ML-r2SCAN with HSE06's shift gives Ga₂₈.₃La₁₃.₃O₅₀.₂N₈.₂ glass (remark: a learned potential made the glass; this method failed a lab check) a predicted optical gap E_opt from Tauc extrapolation of 3.70 eV.